Rough figures, taken from calculations and perturbed at random

Q: What does approximate DFT-HSE06 give for a nitrogen vacancy in GaN?
A: The transition level above valence band (+3/+1) is 0.1 eV.

Q: What does approximate DFT-HSE06 give for aluminum-site gallium complexed with aluminum-site silicon in theta-Al2O3?
A: The transition level above valence band (+1/-1) is 6.05 eV.

Task: estimate the approximate DFT-HSE06 result for nitrogen-site carbon complexed with aluminum-site magnesium in AlN (remark: C_N–Mg_Al(+4) can rearrange into a lower defect; C_N–Mg_Al(+4) may not be converged).
Answer: transition level above valence band (+4/0) 0.93 eV

Q: What does approximate DFT-HSE06 give for N on O's site next to Nb on Zr's site in monoclinic ZrO2 (P21/c) (remark: N_O–Nb_Zr(+5) may not be converged)?
A: The transition level above valence band (+5/+3) is 1.19 eV.

Q: What does approximate DFT-HSE06 give for silicon-site boron complexed with silicon-site boron in 3C-SiC?
A: The transition level above valence band (0/-1) is 1.13 eV.

Q: What does approximate DFT-HSE06 give for oxygen-site carbon complexed with oxygen-site nitrogen in low quartz (SiO2)?
A: The transition level above valence band (+1/0) is 3.47 eV.

Q: What does approximate DFT-HSE06 give for a substitutional bismuth atom complexed with the fluorine interstitial in Si?
A: The transition level above valence band (+2/0) is -0.09 eV.

Q: What does approximate DFT-HSE06 give for F on O's site next to W on Hf's site in HfZrO4 (Pc) (an ordered alloy) (remark: some electrons of F_O–W_Hf(-2) may be the host's own; some electrons of F_O–W_Hf(-5) may be the host's own; F_O–W_Hf(-5) may not be converged)?
A: The transition level above valence band (-2/-5) is 5.41 eV.